Neural-network predictions for known or invented materials (not first-principles results).

monolayer SnS2 on Pt3Sn(111) by ML-r2SCAN+rVV10 with HSE06 band edges (remark: this method failed a lab check) => n-SBH 0.20 eV
monolayer MoSi2N4 on Ta(100) by ML-r2SCAN+rVV10 with HSE06 band edges (remark: this method failed a lab check) => n-SBH -0.03 eV
1L-h-BN/Ca₂N interface by ML-r2SCAN+rVV10 with HSE06 band edges (remark: this method failed a lab check) => n-SBH 1.95 eV
monolayer ZrNCl on VN(100) by ML-r2SCAN+rVV10 with HSE06 band edges (remark: this method failed a lab check) => n-SBH 0.09 eV
1L-BiOBr/Ca₂N interface by ML-r2SCAN+rVV10 with HSE06 band edges (remark: this method failed a lab check) => n-SBH -0.67 eV
1L-phosphorene/Rh(111) interface by ML-r2SCAN+rVV10 with HSE06 band edges (remark: this method failed a lab check) => n-SBH 0.48 eV
1L-Sb₂Te₃/ZrSiTe interface by ML-r2SCAN+rVV10 with HSE06 band edges (remark: this method failed a lab check) => n-SBH 0.39 eV
monolayer MoS2 on Zn(10-10) by ML-r2SCAN+rVV10 with HSE06 band edges (remark: this method failed a lab check) => n-SBH 0.47 eV
1L-TiS₃/IrO₂(110) interface by ML-r2SCAN+rVV10 with HSE06 band edges (remark: this method failed a lab check) => n-SBH 0.15 eV
1L-PtSe₂/NbS₂ interface by ML-r2SCAN+rVV10 with HSE06 band edges (remark: this method failed a lab check) => n-SBH 1.56 eV
1L-BiOCl/1T-TaS₂ interface by ML-r2SCAN+rVV10 with HSE06 band edges (remark: this method failed a lab check) => n-SBH 0.62 eV
monolayer SnS2 on Sc(0001) by ML-r2SCAN+rVV10 with HSE06 band edges (remark: this method failed a lab check) => n-SBH 0.87 eV
1L-MoSe₂/AuAl₂(111) interface by ML-r2SCAN+rVV10 with HSE06 band edges (remark: this method failed a lab check) => n-SBH 0.64 eV
1L-MoSi₂N₄/TiC(100) interface by ML-r2SCAN+rVV10 with HSE06 band edges (remark: this method failed a lab check) => n-SBH 0.77 eV
monolayer BiOCl on Au(110) by ML-r2SCAN+rVV10 with HSE06 band edges (remark: this method failed a lab check) => n-SBH -0.09 eV
1L-GeSe/Os(0001) interface by ML-r2SCAN+rVV10 with HSE06 band edges (remark: this method failed a lab check) => n-SBH 0.86 eV
1L-PdSe₂/Al(110) interface by ML-r2SCAN+rVV10 with HSE06 band edges (remark: this method failed a lab check) => n-SBH 0.87 eV
1L-SnS₂/Pt(100) interface by ML-r2SCAN+rVV10 with HSE06 band edges (remark: this method failed a lab check) => n-SBH 0.40 eV
1L-ZrNCl/VSe₂ interface by ML-r2SCAN+rVV10 with HSE06 band edges (remark: this method failed a lab check) => n-SBH 0.60 eV
1L-GaSe/PdTe₂ interface by ML-r2SCAN+rVV10 with HSE06 band edges (remark: this method failed a lab check) => n-SBH 1.32 eV
monolayer SnS on Ru(10-10) by ML-r2SCAN+rVV10 with HSE06 band edges (remark: this method failed a lab check) => n-SBH 0.50 eV
1L-MoTe₂/Rh(100) interface by ML-r2SCAN+rVV10 with HSE06 band edges (remark: this method failed a lab check) => n-SBH 0.79 eV
1L-InSe/Sb(01-12) interface by ML-r2SCAN+rVV10 with HSE06 band edges (remark: this method failed a lab check) => n-SBH 0.28 eV
1L-α-In₂Se₃ (tetrahedral In down)/Ti(0001) interface by ML-r2SCAN+rVV10 with HSE06 band edges (remark: this method failed a lab check) => n-SBH 0.63 eV